Estimates, from a fitted model

Columns: ML-estimated atomic volume [Å³ per atom]; ML-estimated enthalpy of formation [eV/atom]; ML-estimated total thermal conductivity [W/(cm K)]; ML-estimated bulk modulus B [GPa]; ML-estimated Debye temperature [K]
As2H5S7Sc5Te6, 22.6 -0.89 0.016 27.4 203
FeO2Sm, 13.27 -2.65 0.031 120 357
KScS2O6, 15.11 -2.22 0.023 32.2 348
TmN0.95P0.05, 14.16 -1.99 0.074 181 466
FeC6S2N0.98Cl0.02O5F6, 15.25 -1.18 0.017 11.9 220
BrCuH3O, 13.02 -0.71 0.011 19.4 237
Mo3Te8V, 24.7 -0.32 0.040 39.3 180
As5BiO14, 12.98 -1.38 0.028 70 379
F2Li2O6Se2Zr, 13.33 -2.22 0.014 40.3 340
Br2H4O2SeTe6, 22.7 -0.38 0.0075 17.8 160
As3O8Rb, 13.71 -1.58 0.034 60 380
O4SiTeY2, 15.17 -3.21 0.030 112 387
K9BiSb4Se16, 32.1 -0.81 0.0049 15.7 153
LaRhSi0.2Ge0.8, 21.5 -0.95 0.038 105 226
As8Be2Mg7Sr3, 22.8 -0.90 0.028 52 340
C2/c CaCrSnF7, 14.05 -3.13 0.012 52 329
LiGdP2H4CO7, 10.71 -2.03 0.020 48.8 409
Ba4IrO12Ru3, 13.80 -2.03 0.016 123 321
LiZn4H3CO, 11.25 -0.46 0.021 51 366
C2CsFO4Sn, 17.18 -1.73 0.012 23.1 228
CSeF3, 16.36 -1.29 0.017 9.4 173
NdMoN4, 13.31 -0.73 0.068 125 412
K2Mn3S4, 23.5 -1.24 0.022 29.5 253
Fe2S7SrTb2, 21.7 -1.63 0.014 66 282
BiInSTe2, 29.8 -0.35 0.0053 35.4 161
Y2Cu0.9Co2.1Se6O18, 14.04 -1.58 0.021 51 337
trigonal Br2Ce2P (P-3m1), 29.9 -2.02 0.020 28.5 181
AlCaGe, 22.8 -0.52 0.14 52 286
Ge4H2MnN2O2, 14.98 -0.66 0.036 42.2 317
Cu3Dy7IO13, 13.61 -3.02 0.036 130 349
Bi2NCl3, 23.9 -0.67 0.0071 33.4 165
Na2Zn2P6S9N6, 18.83 -0.62 0.022 33.4 324